trigonal TaBiPbO6 [P-31c] / ML-r2SCAN shifted to the HSE06 gap / linear absorption coefficient (direct transitions, 589 nm) 0 per μm
monoclinic CuRb2Br4 [Cc] / ML-r2SCAN+rVV10 shifted to the HSE06 gap / linear absorption coefficient (direct transitions, 589 nm) 2 per μm
triclinic C6H16I2O10Te2V2 [P-1] / ML-r2SCAN+rVV10 shifted to the HSE06 gap / linear absorption coefficient (direct transitions, 589 nm) 0 per μm
rhombohedral InSiSe3 [R-3] / ML-r2SCAN+rVV10 shifted to the HSE06 gap / linear absorption coefficient (direct transitions, 589 nm) 0 per μm